Approximate values: calculated results with some random noise added.

The approximate DFT-HSE06 data give the metastable transition level below conduction band (-2/-3) for the Al_Ti–Mg_Ti complex in rutile (TiO2) (remark: sensitive to the host's soft mode) as 3.43 eV.
Note that the approximate r2SCAN+rVV10 with HSE06 band edges hole barrier from the lower sheet into the upper for a bilayer with tellurium dioxide on top of bismuth oxyiodide (remark: this method failed a lab check: barrier for holes) is 0.02 eV.
Q: What is the approximate DFT-r2SCAN top of the highest hop in which the guest moves for vacancy-assisted diffusion of substitutional phosphorus on nitrogen sites in BN (P63/mmc, no. 194, hexagonal, q = +1)? A: 4.37 eV.
The approximate DFT-HSE06 result for the transition level above valence band (+1/0) of Sn on Si's site next to interstitial C in diamond cubic Si (Fd-3m) is 0.1 eV.
If you need the transition level above valence band (+1/-1) for the F_O–S_O complex in monoclinic HfO2 (P21/c, no. 14) (remark: a level of F_O–S_O may be missing), approximate DFT-HSE06 gives about 5.64 eV.
The table lists the approximate DFT-HSE06 migration barrier (along [0 0 1]) for Pt migration by the interstitial mechanism in Si3N4 (P63/m, β-phase, charge 0) as about 0.28 eV.
The approximate DFT-HSE06 result for the binding energy (positive if they attract) (between neutral defects) of C on O's site next to Y on Hf's site in HfO2 (Pca21) is about 2.85 eV.
Property: binding energy (positive if they attract) (between neutral defects); system: the Ca_Ga–Mg_Ga complex in β-Ga2O3; approximate DFT-HSE06 value: 0.4 eV.
Within the approximate DFT-r2SCAN approximation, the binding energy (positive if they attract) (Al_In(0) + W_In(+3) → Al_In–W_In(+3)) for the Al_In–W_In complex in c-In2O3 takes the value 0.10 eV.
In this work, the migration barrier (in all three dimensions) for vanadium diffusing interstitially in TiO2 (I41/amd, no. 141, anatase, q = +5) at the approximate DFT-HSE06 level is 2.29 eV.
The approximate DFT-HSE06 data give the migration barrier (in all three dimensions) for silver diffusing interstitially in AlAs (q = +1) as about 0.24 eV.
For rhombohedral Ge4As2Te7(0001) covered by orthorhombic barium iodide (101), approximate r2SCAN+rVV10 with HSE06 band edges gives the valence offset (film less substrate) as -1.68 eV.
The entry for the La_Zr–Mg_Hf complex in ordered Hf0.5Zr0.5O2 (Pc, no. 7, long-range-ordered alloy) (remark: the host may rearrange around La_Zr–Mg_Hf(-1)) records the approximate DFT-HSE06 transition level above valence band (-1/-3) as 1.72 eV.
The approximate DFT-HSE06 number for the transition level above valence band (-1/-2) of the Mg_Zr–V_O complex in m-ZrO2 is 4.58 eV.
Based on approximate DFT-r2SCAN, the lowest energy found relative to the nearest pair (charge +2, 2.95 Å apart) for the S_C–Si_C complex in C (Fd-3m, no. 227) is estimated at about -0.67 eV.
What does approximate DFT-r2SCAN give for the lowest energy found relative to the nearest pair (charge +1, 4.0 Å apart) of the Al_Si–V_O complex in sinoite (Si2N2O)? about 0.42 eV.
System: substitutional Tl on Ge or Si sites at the Si0.75Ge0.25/Si(001) interface (1.69·10¹⁴ at./cm²) (remark: the alloy is an ordered stand-in); functional: approximate DFT-r2SCAN; segregation energy (from the interior of Si0.75Ge0.25): 0.0 eV.
Result for the F_O–Li_Mg complex in MgO, approximate DFT-HSE06 level, binding energy (positive if they attract) (Fermi level at the conduction band's bottom): about 0.82 eV.
